Machine-learning estimates for materials that may not exist (not calculations):

When tetragonal praseodymium oxyiodide (001) grown on titanium dioxide (101) (P42/mnm), coincidence cell 3 is calculated with ML-r2SCAN+rVV10 with HSE06 band edges (remark: 4f levels left out), the band offset VBM(PrOI) − VBM(TiO2) is 0.6 eV.

When Nb vacancy in Nb2Pt3Se8 [Pbam] is calculated with ML-HSE06 hybrid DFT (remark: further charges may be stable), the E(0/-) - E_VBM is 0.7 eV.